- trigonal GeO$_{2}$ (10-11)/LaN (100) heterojunction: ML-r2SCAN+rVV10 with HSE06 band edges valence-band offset (GeO$_{2}$ minus LaN) -3.60 eV
- MgS (100)/CuInS$_{2}$ (101) heterojunction, lattice match 2: ML-r2SCAN+rVV10 with HSE06 band edges valence-band offset (MgS minus CuInS$_{2}$) -0.85 eV
- NiAl (110) coating on NaTaO$_{3}$ (120): ML-r2SCAN+rVV10 with HSE06 band edges Schottky barrier height for electrons 0.03 eV
- Fr2IrCl6 (space group Fm-3m): ML-r2SCAN+rVV10 formation energy per atom -1.52 eV per atom
- Al$_{2}$Ca$_{2}$Mg$_{2}$N (space group I4$_{1}$/amd): ML-DFT-r2SCAN estimated E$_{gap}$ 0.00 eV
- beryllium in aluminum at 400 K: ML-DFT-r2SCAN free energy change per solute atom on segregation from the bulk to grain boundaries -0.39 eV
- SnZn$_{3}$Hf$_{2}$Li$_{6}$O$_{12}$ (space group P2$_{1}$/m): ML-DFT-r2SCAN formation energy per atom -2.40 eV per atom
- SiO$_{2}$/HfO$_{2}$ (amorphous, oxide dipole layer with Nb/U = 75/25): ML-DFT-r2SCAN (remark: a learned potential made the glass; this method failed a lab check; the HfO2 is largely crystalline) V$_{t}$ shift -0.259 V
- Sc2WO4(TeO3)2 (space group P21/c), N on O's site: ML-r2SCAN+rVV10 with HSE06 band edges (remark: further charges may be stable) trap level E$_{t}$ − E$_{v}$ (-/0) 1.43 eV
- Bi$_{5}$Ni$_{4}$InLaO$_{18}$ (space group P4$_{2}$/nnm): ML-DFT-r2SCAN plasma energy ħω_p 1.46 eV
- Pd$_{2}$Y$_{2}$O$_{5}$ (space group P4/ncc): ML-DFT-r2SCAN average electron effective mass 1.37 m₀
- Sn$_{5}$Th$_{2}$N$_{2}$ (space group I4/mmm), Sn–Th antisite pair, charge: 0: ML-DFT-r2SCAN energy required to interchange two atoms on nearby lattice sites 3.14 eV
- aluminum molybdate (space group Pbcn), N replacing O: ML-r2SCAN with HSE06 band edges (remark: further charges may be stable) trap level E$_{t}$ − E$_{v}$ (0/+) 1.24 eV
- Ta$_{2}$WB$_{4}$(123) surface (space group Immm): ML-DFT-r2SCAN workfunction 4.48 eV
- Gd$_{3}$KS$_{4}$F$_{2}$ (space group P-3m1): ML-DFT-HSE06 estimated E$_{gap}$ 3.04 eV
- TiGa$_{3}$/SiGe (001) stack: ML-DFT-r2SCAN interface energy 1.08 J m⁻²
- BaAg2BSe4 (space group I-42m): ML-DFT-r2SCAN mean linear CTE at 300 K 14.6 ×10⁻⁶ K⁻¹
- Be$_{16}$Sr$_{3}$Si$_{2}$O$_{23}$ (space group C2/m): ML-DFT-r2SCAN bulk modulus K 161 GPa
- Sc24TaIr16Pd7 (space group Fm-3m): ML-DFT-r2SCAN formation energy per atom -1.01 eV per atom
- amorphous Si$_{0.87}$Al$_{0.07}$Na$_{0.06}$O$_{1.875}$: ML-DFT-r2SCAN (remark: a learned potential made the glass) ε$_{s}$ 4.28
- amorphous Zr$_{0.45}$Li$_{0.24}$B$_{0.25}$Si$_{0.06}$O$_{1.515}$: ML-DFT-r2SCAN (remark: a learned potential made the glass) ε$_{s}$ 13.8
- amorphous Ge$_{33}$S$_{29}$Sb$_{5}$Sn$_{33}$: ML-r2SCAN+rVV10 (remark: a learned potential made the glass) elastic modulus (E) 44.0 GPa
- Pt$_{3}$Cu$_{3}$S$_{8}$ (space group R-3m): ML-DFT-r2SCAN formation energy per atom -0.37 eV per atom
- FeK$_{6}$Si$_{14}$B$_{8}$ (space group P-1), Si self-interstitial: ML-r2SCAN with HSE06 band edges (remark: further charges may be stable) trap level E$_{t}$ − E$_{v}$ (0/+) 0.74 eV
- amorphous La45Sb30Al25 oxide: ML-DFT-HSE06 (remark: a learned potential made the glass) estimated band gap (tail states included) 4.62 eV
- BeZn$_{2}$Te$_{3}$ (space group Cmc2$_{1}$): ML-DFT-HSE06 high-frequency dielectric constant ε$_{∞}$ 7.16
- RhIn on Ge(111): ML-DFT-r2SCAN interface energy 0.48 J m⁻²
- TlAgSe (space group P4/nmm), (110) surface, from the bulk band edges: ML-r2SCAN+rVV10 VBM depth below vacuum 4.56 eV
- Al$_{3}$Mg (space group P3m1), V$_{Al}$ migration, path: the easiest: ML-r2SCAN on a learned potential's paths migration energy barrier 0.58 eV
- Cd$_{2}$Na$_{3}$SbO$_{6}$ (space group Fddd), neutral O vacancy, μ_O at the O-rich limit: ML-DFT-PBEsol ΔE$_{f}$ 3.69 eV
- amorphous Ti$_{0.47}$Si$_{0.34}$Al$_{0.19}$O$_{x}$N$_{y}$ (N/(N+O) = 0.08): an ML model of a learned potential mass density (ρ) 3.22 g/cm^3
- La$_{2}$O$_{2}$S (01-11)/Ta$_{3}$N$_{5}$ (110) heterojunction: ML-r2SCAN+rVV10 with HSE06 band edges valence-band offset (La$_{2}$O$_{2}$S minus Ta$_{3}$N$_{5}$) -0.75 eV